Within ML-r²SCAN with HSE06 band edges, the TiB₂/α-Ga₂O₃(0001) interface (remark: this method failed a lab check) is found to have an electron barrier of 0.01 eV.
Within ML-r²SCAN+rVV10, K3AuI6 (P21/c) is found to have an estimated band gap of 0.92 eV.
Ge₃₅As₁₂S₅₃ glass was studied in ML-r²SCAN+D3 (remark: a learned potential made the glass), where its formation energy equals -0.18 eV/atom.
La₂CdGeO₆ (R3̄) was studied in ML-HSE06 with spin-orbit coupling where it matters, over all directions, where its mean electron mass equals 0.49 m_e.